Q: What does ML-DFT-r2SCAN give for HfVGa (space group #129)?
A: The solar absorptivity of the opaque material is 45 %.

Task: estimate the ML-DFT-r2SCAN result for HfFeCoGa (space group #216).
Answer: solar absorptivity of the opaque material 49 %